Task: estimate the ML-r2SCAN result for KPrP4O12 [P2_1, #4].
Answer: G-modulus 31.6 GPa